Estimates, from a fitted model

# ML-estimated formation enthalpy [eV/at.]; ML-estimated atomic volume [Å³]; ML-estimated Debye temperature [K]; ML-estimated incompressibility [GPa]
LiCa$_6$FeSi$_4$O$_8$ = -2.4 14.96 501 90
Rb2InNaBr6 = -1.6 33.4 149 17
CsP0.6N2.4 = -0.37 20.6 201 25
rubidium sodium lanthanum chloride (Rb$_2$NaLaCl$_6$) = -2.4 31.8 190 18
tetragonal manganese neodymium nitride (Mn$_{4.8}$Nd$_{1.2}$N$_{5.4}$) [I4/mmm] = -0.74 11.18 495 150
tungsten iodide (WI$_3$) = -0.21 34.8 112 16
cesium nitride (Cs$_3$N) = -0.11 43.8 86.5 10
Fe3Cu4 = 0.09 12.04 357 140
cesium zinc bromide (CsZnBr$_3$) = -1.6 34.7 120 12
sodium gallium fluoride (Na$_3$GaF$_6$) = -3.1 12.36 412 48
potassium boride (K$_2$B$_3$) = 0.01 19.74 418 36
ordered Ge$_{0.2}$Sn$_{0.8}$ = 0.01 30.1 214 52
Cd7Cu3 = -0.03 18.38 235 74
potassium praseodymium bromide (K$_3$PrBr$_6$) = -2.1 36.3 145 14
platinum silicide (Pt$_3$Si$_2$) = -0.65 14.87 276 210
tetragonal Zn-Fe compound Zn$_3$Fe [I4/mmm] = -0.04 13.50 352 100
orthorhombic bismuth tungsten sulfide (Bi$_2$WS$_6$) [Pca2$_1$] = -0.44 23.0 203 34
RbTaN2 = -1.0 19.46 252 68
SeF4 = -1.7 15.68 184 11
copper germanide (CuGe$_2$) = 0.02 16.94 321 90
sodium manganese oxide (Na$_2$MnO$_3$) = -1.9 10.99 514 90
Co2GeTa = -0.39 12.95 330 220
NbF = -1.6 14.62 329 110
Li3FeO3 = -2.0 9.56 609 90